Machine-learning estimates, not calculations

- monoclinic HfO2, Cu on Hf's site next to Ni on Hf's site: ML-predicted HSE06 stabilization energy of the pair in Cu_Hf(-1) + Ni_Hf(-2) → Cu_Hf–Ni_Hf(-3) 0.42 eV
- 4H-SiC, Ga_Si-Sb_C complex: ML-predicted HSE06 binding energy (positive if they attract) (between neutral defects) 3.47 eV